crystal	theory	remark	Young's modulus (Y) [GPa]
amorphous Si73Ni19B8 oxide	ML-r²SCAN+rVV10	a learned potential made the glass	61
melt-quenched amorphous IGZO (Ga:In:Zn = 53:36:11)	ML-r²SCAN+rVV10	a learned potential made the glass	110
melt-quenched amorphous Ga₂₇.₂K₁₁.₆In₅.₈O₅₅.₄	ML-r²SCAN+rVV10	a learned potential made the glass	68
melt-quenched amorphous indium-germanium-selenium-sulfur (11 at.% In, 48 at.% Ge, 19 at.% Se and 22 at.% S)	ML-r²SCAN+rVV10	a learned potential made the glass	44.9